Machine-learning estimates, not calculations

CoAl (110) on Y2BiO2 (101) was studied in ML-estimated r2SCAN+rVV10, where its work of separation equals 1.6 J/m2.
Within ML-estimated r2SCAN+rVV10, Fm-3m Th(100) on Pa-3 ZnSe2(110) (remark: this method failed a lab check: work of separation) is found to have a work of separation of 3.2 J/m2.
Within ML-estimated r2SCAN+rVV10, Sr3SnO (100) on NiGe (011) is found to have a work of separation of 1.8 J/m2.
Nb5N6 (0001) on NdMg2 (111) was studied in ML-estimated r2SCAN+rVV10, where its work of separation equals 2.8 J/m2.